Machine-learning estimates for materials that may not exist (not first-principles results)

ML-r2SCAN predicts that monoclinic AgO (silver(II) oxide) (P2/c, no. 13) has a formation enthalpy of -0.13 eV per atom.
ML-r2SCAN gives rhombohedral W₃V₃Ge₂ (R32, no. 155) an intrinsic resistivity at 300 K of 31.8 uOhm cm.